Formula, Symmetry, Functional, Shear modulus [GPa]
Ba9Ti4Cu2O22, P-1, ML-r2SCAN+U+rVV10, 44.4